Estimates, from a fitted model

compound | ML-estimated Poisson's ratio
Mo2C0.94O0.06 (space group Pbcn, no. 60): 0.28
Al2BaO7Sm2: 0.24
COZr2: 0.25
Ag5C6Se6: 0.34
CeGa0.8Ge1.2: 0.25
lanthanum monobromide: 0.31
Sr0.6Ca0.4As2Co1.92: 0.26
Ti0.6Zr0.4Nb4CN4: 0.25
HfC0.7736O0.1934: 0.20
La0.75Y0.25: 0.28
Br0.06V0.94: 0.35
Gd12PbPt6 (space group Im-3, no. 204): 0.33
Zr0.08Hf0.92V2: 0.37
TeBr4 (space group Pa-3): 0.27
ScH2C2: 0.25